These calculated values have been blurred a little, so none is exact

| crystal | case | functional | energy gain upon Sn_Hf(0) + v_O(+2) → Sn_Hf–v_O(+2) [eV] |
|---|---|---|---|
| monoclinic HfO2 | Sn atom occupying a Hf site next to a vacant O site | approximate HSE06 | 0.21 |